Predictions of a model fitted to DFT for possibly hypothetical materials (not simulated directly):

With ML-r²SCAN+rVV10 with HSE06 band edges, we obtain for the cubic CdSe(110)/cubic SrO(100) heterojunction a valence band step from SrO to CdSe of 0.56 eV.
With ML-r²SCAN+rVV10, we obtain for Ga2SiF6 in Fmmm an average electron effective mass of 0.66 m_e.
Calculations on the trigonal Gd2NBr2 (01-13) surface in No. 164 with ML-r²SCAN+U yield a workfunction of 3.16 eV.
Calculations on triclinic Ni3Co6In3SrO20 in No. 2 with ML-HSE yield an estimated bandgap energy of 1.55 eV.
With ML-r²SCAN, we obtain for the orthorhombic SeO2 (010) surface in No. 19 a surface formation energy of 0.26 J m-2.
Calculations on hexagonal SnTi4N3 in No. 194 with ML-r²SCAN+rVV10 yield a bulk modulus B of 211 GPa.
Calculations on a vacancy on the S sublattice in cubic HgGd2S4 in No. 227 with ML-r²SCAN with HSE06 band edges (remark: further charges may be stable) yield a trap level Et − Ev (-/0) of 1.54 eV.
With ML-r²SCAN+rVV10, we obtain for amorphous In64Ga21Hf15 oxide (remark: a learned potential made the glass) an energy of formation of -2.16 eV per atom.
Calculations on the orthorhombic Sc4CS2 (111) surface in No. 65 with ML-r²SCAN yield a surface formation energy of 0.98 J m-2.
With ML-r²SCAN+rVV10, we obtain for tetragonal BaHI(001) with a m-LaVO4(010) overlayer (remark: this method failed a lab check) a work of separation of 0.40 J m-2.
Calculations on La on Sr's site in SrWO4 in P21/c (in the growth that favours it most) with ML-r²SCAN with HSE06 band edges (remark: further charges may be stable) yield a formation energy ΔEf with the Fermi level at the center of the bandgap of -1.09 eV.
With ML-r²SCAN+rVV10 with HSE06 band edges, we obtain for a vacancy on the S sublattice in orthorhombic GaS in No. 62 (in the growth environment that most promotes this defect) (remark: further charges may be stable) a formation energy ΔEf with the Fermi level at the center of the bandgap of 1.59 eV.
Calculations on Ca2GeS4 in P21/m with ML-r²SCAN+rVV10 yield a bulk modulus B of 43.2 GPa.
With ML-r²SCAN+rVV10 with HSE06 band edges, we obtain for tetragonal TaP(103) on top of tetragonal La2O2Te(103) (remark: this method failed a lab check) a φBn of 1.69 eV.
With ML-r²SCAN, we obtain for triclinic Ti4Pd20AgGe11In4 in No. 2 an estimated bandgap energy of 0.00 eV.
Calculations on non-crystalline silicon-selenium (14 at.% Si and 86 at.% Se) with ML-r²SCAN+rVV10 (remark: a learned potential made the glass) yield an energy of formation of -0.11 eV per atom.
Calculations on orthorhombic La2TiO5(001) with a tetragonal SnO2(100) overlayer with ML-r²SCAN+rVV10 (remark: this method failed a lab check) yield a work of separation of 1.39 J m-2.
Calculations on germanium dissolved at low concentration in cubic Al in No. 225 with ML-r²SCAN yield a solution energy relative to the elemental solute of 0.68 eV.
Calculations on the orthorhombic La2LiGe3 (001) surface in No. 69 with ML-r²SCAN+rVV10 yield a workfunction of 2.78 eV.
With ML-r²SCAN, we obtain for Au alloyed with Na (T = 800 K) a Gibbs free energy of grain boundary segregation of -0.22 eV.
Calculations on SrTiGe2O7 in C2 (at 300 K) with ML-r²SCAN yield a lattice thermal conductivity without isotope scattering of 3.4 W m⁻¹ K⁻¹.
With ML-r²SCAN, quasi-harmonic to first order, we obtain for Ca4GeS5 in I4 a r²SCAN orientation-averaged coefficient of linear thermal expansion at 300 K of 17.0 ppm/K.
With ML-HSE06 with spin–orbit coupling, we obtain for an InxGa1−xP (x = 0.5)/In0.125Al0.25Ga0.625As0.3125P0.6875 heterostructure (substrate: GaAs(001)) (remark: this method failed a lab check) a conduction band step from In0.5Ga0.5P to In0.125Al0.25Ga0.625As0.3125P0.6875 of 0.05 eV.
With ML-HSE06 with spin-orbit coupling where it matters, over all directions, we obtain for BaSr7Zn2O10 in Cmcm an average electron effective mass of 0.46 m_e.
With ML-r²SCAN, we obtain for triclinic Be6Mg3BNO9 in No. 2 an average electron effective mass of 0.51 m_e.
Calculations on NaCl-type ThP(100) on top of tetragonal SrTiN2(001) with ML-r²SCAN+rVV10 with HSE06 band edges (remark: this method failed a lab check) yield a φBn of 0.06 eV.
With ML-r²SCAN, we obtain for trigonal Ru3ZrHf2 in No. 164 a bare plasma frequency ωpl of 4.11 eV.
Calculations on La2ZrIr4Ga3 in I4/m with ML-r²SCAN, quasi-harmonic to first order yield a r²SCAN orientation-averaged coefficient of linear thermal expansion at 300 K of 8.8 ppm/K.
With ML-r²SCAN+rVV10 with HSE06 band edges, we obtain for Au(001) on wolframite-type MgWO4(010) a φBn of 1.54 eV.
With an ML model of a dielectric-dependent hybrid with spin–orbit coupling, we obtain for a β-AlGaO3/β-(InxGa1−x)2O3 (x = 0.125) heterostructure (substrate: β-Al1.25Ga0.75O3(001)) (remark: this method failed a lab check) a valence band step from β-In0.25Ga1.75O3 to β-AlGaO3 of -0.19 eV.
Calculations on GaN with an a-Sc0.9Hf0.1O1.55 overlayer with ML-r²SCAN with hybrid band edges (remark: a learned potential made the glass; this method failed a lab check) yield an electron injection barrier of 1.70 eV.
Calculations on orthorhombic Ba2SiO4 in No. 70 with ML-r²SCAN+rVV10 yield an E_form of -3.25 eV per atom.